# Properties predicted by machine learning for real and hypothetical materials (not simulated directly)

We ran ML-r2SCAN on Ti₂ThIr [No. 123] and found that its speed of sound (longitudinal) is 4.16 km s⁻¹.